Estimates only: a machine-learned model predicted what each named method would give, and no value below is a calculation or measurement. Some random noise has been added.

The ML-estimated DFT (r2SCAN) prediction for the solute segregation energy (energy with the dopant at its preferred interface site less that with it in the semiconductor) of one palladium atom in an interstitial position in the interfacial region of titanium monosilicide/germanium (110) (remark: an idealized interface) is -1.9 eV.
For a system consisting of substitutional selenium on the Ge site at the amorphous PrYO3/germanium (001) interface (remark: an idealized interface; a learned potential made the glass), the ML-estimated DFT (r2SCAN) bulk-to-interface transfer energy (dopant energy at the best interface site minus that in the semiconductor) is -3.27 eV.
The ML-estimated hybrid DFT (HSE06) binding energy of the complex (positive if bound) for neutral defects for a hafnium interstitial next to a titanium interstitial in diamond cubic elemental silicon is 1.9 eV.
The relaxed separation work (lower of the values for leaving the impurity on the film or on the substrate) obtained with ML-estimated DFT (r2SCAN) for niobium (110)/TiAl-terminated Ti3AlC (111) with a sheet density of 8.3e14 boron atoms per cm² between film and substrate (remark: not checked against measurements) is 4.6 J/m².
With the ML-estimated hybrid DFT (HSE06) functional, the interstitial binding energy (relative to the existing neutral cluster and a distant neutral interstitial, positive if bound) for the ruthenium interstitial attached to the dopant-decorated vacancy S2V in Si works out to 1.95 eV.
